Estimates for ideal, clean interfaces

Ccce AuSn4(010) on P42/mnm MgSb2O6(100) by ML-r²SCAN+rVV10 (remark: this method failed a lab check: work of separation) -> work of separation 1.1 J/m²
Fm-3m TiN(100)/Fm-3m Pb(110) by ML-r²SCAN+rVV10 -> work of separation 0.8 J/m²
Fm-3m Cu(110)/Fm-3m BaO(100) by ML-r²SCAN+rVV10 (remark: this method failed a lab check: work of separation) -> work of separation 1 J/m²
P6_3mc CdBr2(0001) [4H polytype]/Pm-3m TlCl(110) by ML-r²SCAN+rVV10 -> work of separation 0.2 J/m²
Pm-3m Ni3Si(100)/C2/m MgMoO4(110) by ML-r²SCAN+rVV10 (remark: this method failed a lab check: work of separation) -> work of separation 1 J/m²
Nb(110)/PbO(001) (litharge structure) interface by ML-r²SCAN+rVV10 (remark: this method failed a lab check: a work of adhesion's change between two substrates) -> work of separation 0.7 J/m²
Pm-3n Nb3Sn(110)/R-3m Ca2PI(10-14) by ML-r²SCAN+rVV10 (remark: this method failed a lab check: work of separation) -> work of separation 1.5 J/m²
Pm-3m Ti3AlC(100) on Fm-3m Pd(100) by ML-r²SCAN+rVV10 -> work of separation 4.6 J/m²
P42/mnm CrO2(100) on Im-3m W(110) by ML-r²SCAN+rVV10 -> work of separation 2.8 J/m²
Pm-3m BaSnO3(100)/Fd-3m C(111) by ML-r²SCAN+rVV10 -> work of separation 3.2 J/m²
P6_3/mmc PtSb(10-10)/Pm-3m PrHg(100) by ML-r²SCAN+rVV10 -> work of separation 2.3 J/m²
I4/mmm WSi2(101) on P4/mmm PdHg(110) by ML-r²SCAN+rVV10 -> work of separation 2.6 J/m²